1. rhombohedral SrNiF6(10-10) deposited on cubic BaSnO3(100): ML-r2SCAN+rVV10 with HSE06 band edges valence offset (film less substrate) -2.6 eV
2. C7H5GaO3 [No. 2]: ML-r2SCAN+rVV10 hole mass 9 m_e
3. melt-quenched amorphous MgSeS (atomic ratio Mg:Se:S = 12:71:17): ML-r2SCAN+D3 (remark: a learned potential made the glass) formation energy -0.1 eV/atom
4. a-Hf2P2O9 on a SiGe substrate: ML-r2SCAN with hybrid band edges (remark: a learned potential made the glass; this method failed a lab check) electron barrier 3.0 eV
5. AuBSe2 [No. 10]: ML-r2SCANh (remark: without LO-TO splitting) highest zone-center phonon frequency 788 cm-1
6. (20-1)-oriented Fe4Pt surface [No. 15]: ML-r2SCAN+rVV10 work function 4.3 eV
7. amorphous Se oxynitride with 36% N: ML-r2SCAN (remark: a learned potential made the glass) formation energy -1.0 eV/atom
8. Cu3SnSe2S2 [C2]: ML-r2SCAN bulk modulus 74 GPa
9. (10-1)-oriented Lu12RuTa3O28 surface [No. 5]: ML-r2SCAN+U ionization energy 5.5 eV
10. MgCd3S4 [No. 215], neutral V_S, S-rich: ML-r2SCAN+rVV10 formation energy 3.3 eV
11. Fe5Si3/c-BN(110) Schottky contact: ML-r2SCAN interface energy 4.2 J/m²
12. (20-25)-oriented Gd3Fe2Ni7 surface [No. 166]: an ML model of the study of adsorption in HSE06+D4 (starting from r2SCAN's structures) adsorption energy of COOH by HSE06+D4 -2.7 eV